Surrogate-model predictions

ML-predicted r²SCAN+rVV10 run on TaIr3(110)/As2Te3(001) interface (remark: this method failed a lab check: work of separation) finished: W_sep = 3.12 J/m2
ML-predicted r²SCAN+rVV10 run on WC(10-10)/Y2BiO2(101) interface finished: W_sep = 1.52 J/m2
ML-predicted r²SCAN+rVV10 run on Y4C5(100)/hexagonal YSi2(11-20) interface finished: W_sep = 1.25 J/m2
ML-predicted r²SCAN+rVV10 run on CaWO4(001)/triclinic HfZrO4(001) [baddeleyite (001)] interface finished: W_sep = 2.35 J/m2
ML-predicted r²SCAN+rVV10 run on ThRh3(110)/NbAs(001) interface finished: W_sep = 4.95 J/m2
ML-predicted r²SCAN+rVV10 run on BaH2(100)/CaZn2As2(10-11) interface finished: W_sep = 1.05 J/m2
ML-predicted r²SCAN+rVV10 run on NbC(100)/InP(110) interface (remark: this method failed a lab check: work of separation) finished: W_sep = 0.83 J/m2
ML-predicted r²SCAN+rVV10 run on TaRu(110)/NaBr(110) interface (remark: this method failed a lab check: work of separation) finished: W_sep = 0.75 J/m2
ML-predicted r²SCAN+rVV10 run on SrGa4(101)/Li(111) interface finished: W_sep = 2.08 J/m2
ML-predicted r²SCAN+rVV10 run on I-42d ZnGeP2(110) on Pa-3 SrN2O6(110) finished: W_sep = 0.31 J/m2
ML-predicted r²SCAN+rVV10 run on Rh(111)/Ni3N(11-21) interface finished: W_sep = 4.35 J/m2
ML-predicted r²SCAN+rVV10 run on La2BiO2(103)/Ho(0001) interface finished: W_sep = 1.99 J/m2
ML-predicted r²SCAN+rVV10 run on ScPt(110)/Er(0001) interface finished: W_sep = 2.81 J/m2
ML-predicted r²SCAN+rVV10 run on Sr(10-10)/Ba2ZrS4(001) interface (remark: this method failed a lab check: work of separation) finished: W_sep = 0.81 J/m2
ML-predicted r²SCAN+rVV10 run on Bi12SiO20(110)/CaPtO3(110) interface finished: W_sep = 1.79 J/m2
ML-predicted r²SCAN+rVV10 run on hexagonal Si3N4(10-10)/DyCl3(010) interface finished: W_sep = 0.68 J/m2